Estimates, from a fitted model

# ML-estimated band gap [eV]; ML-estimated total thermal conductivity [W/(cm K)]; ML-estimated formation energy [eV/atom]
InAlS<sub>3</sub> is 2.85 0.014 -1.1
PrSbSe3 is 0.86 0.0065 -1.2
Ce(AlS<sub>2</sub>)<sub>3</sub> is 2.39 0.014 -1.7
Sb<sub>3</sub>Te<sub>2</sub>S<sub>2</sub> is 0.70 0.0072 -0.20
RbEuPS<sub>4</sub> is 2.29 0.012 -1.4
FeK<sub>2</sub>SiTe<sub>4</sub> is 1.18 0.009 -0.64
Na<sub>2</sub>Al<sub>2</sub>GeSe<sub>6</sub> (Cc, monoclinic) is 2.75 0.009 -1.0
Mg<sub>1.8</sub>In<sub>0.2</sub>B<sub>25</sub> is 1.35 0.24 -0.13